Estimated by a model fitted to DFT

| Compound | Theory | Remark | Result |
|---|---|---|---|
| Li (100) covered by SrHg (100) | estimated r2SCAN+rVV10 | - | ideal work of separation (W$_{sep}$) 1.42 J m⁻² |
| HgCdTe$_{2}$ (100) [zincblende (110)] covered by tetragonal YSi$_{2}$ (103) | estimated r2SCAN+rVV10 | this method failed a lab check: work of separation | ideal work of separation (W$_{sep}$) 0.64 J m⁻² |
| SnO$_{2}$ (100) covered by Ta$_{2}$Se (001) | estimated r2SCAN+rVV10 | this method failed a lab check: work of separation | ideal work of separation (W$_{sep}$) 0.51 J m⁻² |
| I4/m Ti5Se4(110) on Pnma MoGe2(100) | estimated r2SCAN+rVV10 | - | ideal work of separation (W$_{sep}$) 1.21 J m⁻² |
| TaN (10−10) (tungsten carbide type) covered by Cd (0001) | estimated r2SCAN+rVV10 | this method has passed no lab check, and failed one on pairs that react | separation work 0.95 J m⁻² |
| Pd$_{7}$Se$_{4}$ (110) covered by Ta$_{4}$AlC$_{3}$ (0001) | estimated r2SCAN+rVV10 | - | ideal work of separation (W$_{sep}$) 3.8 J m⁻² |
| LuNiSb (110) covered by V$_{3}$B$_{4}$ (001) | estimated r2SCAN+rVV10 | this method failed a lab check: work of separation | ideal work of separation (W$_{sep}$) 3.04 J m⁻² |
| rock salt-type CaO (110) covered by Co (0001) | estimated r2SCAN+rVV10 | this method failed a lab check: a work of adhesion's change between two substrates | separation work 1.62 J m⁻² |
| InAs (111)A covered by Mg$_{4}$Ta$_{2}$O$_{9}$ (0001) | estimated r2SCAN+rVV10 | - | ideal work of separation (W$_{sep}$) 0.66 J m⁻² |
| SrHg (111) covered by Ag (100) | estimated r2SCAN+rVV10 | - | ideal work of separation (W$_{sep}$) 1.58 J m⁻² |
| TiSi$_{2}$ (111) (C54 type) covered by Cd (0001) | estimated r2SCAN+rVV10 | this method has passed no lab check, and failed one on pairs that react | separation work 1.02 J m⁻² |
| MgAu (110) covered by NdGa$_{2}$ (0001) | estimated r2SCAN+rVV10 | - | ideal work of separation (W$_{sep}$) 2.01 J m⁻² |
| BaZnO$_{2}$ (01-12) covered by In (101) | estimated r2SCAN+rVV10 | this method failed a lab check: work of separation | ideal work of separation (W$_{sep}$) 0.88 J m⁻² |
| IrSi (010) covered by HfIr$_{3}$ (111) | estimated r2SCAN+rVV10 | - | ideal work of separation (W$_{sep}$) 4.49 J m⁻² |
| NbTe$_{4}$ (110) covered by Zr (0001) | estimated r2SCAN+rVV10 | - | ideal work of separation (W$_{sep}$) 2.46 J m⁻² |
| InS (010) covered by Cu (111) | estimated r2SCAN+rVV10 | this method failed a lab check: work of separation | ideal work of separation (W$_{sep}$) 1.71 J m⁻² |
| LaNbO$_{4}$ (010) covered by NaHF$_{2}$ (01-12) | estimated r2SCAN+rVV10 | - | ideal work of separation (W$_{sep}$) 0.63 J m⁻² |
| Zr (10-10) covered by ErMg (100) | estimated r2SCAN+rVV10 | - | ideal work of separation (W$_{sep}$) 2.54 J m⁻² |
| Pd$_{20}$Te$_{7}$ (01-12) covered by Ag (110) | estimated r2SCAN+rVV10 | - | ideal work of separation (W$_{sep}$) 2.07 J m⁻² |
| Cs$_{2}$PbCl$_{6}$ (100) covered by BaTiF$_{6}$ (01-12) | estimated r2SCAN+rVV10 | - | ideal work of separation (W$_{sep}$) 0.17 J m⁻² |
| Sr$_{3}$P$_{4}$ (010) covered by Ag (100) | estimated r2SCAN+rVV10 | this method failed a lab check: work of separation | ideal work of separation (W$_{sep}$) 1 J m⁻² |
| B-terminated aluminium diboride-type HfB$_{2}$ (0001) covered by K (110) | estimated r2SCAN+rVV10 | this method has passed no lab check, and failed one on pairs that react | separation work 1.91 J m⁻² |
| MgF$_{2}$ (101) covered by ScPt (110) | estimated r2SCAN+rVV10 | this method failed a lab check: work of separation | ideal work of separation (W$_{sep}$) 1.28 J m⁻² |
| FeB-type TiSi (110) covered by Pt$_{3}$Sn (111) | estimated r2SCAN+rVV10 | this method has passed no lab check, and failed one on pairs that react | separation work 3.31 J m⁻² |